Properties predicted by machine learning for possibly hypothetical materials (not calculations)

When PdGa4Ge in C2/m is calculated with ML-DFT-r2SCAN, the interband ε2 (0.75 eV) is 79.
When GaSnP2 in Cm, #8 is calculated with ML-DFT-r2SCAN, the interband ε2 (1.5 eV) is 3.61.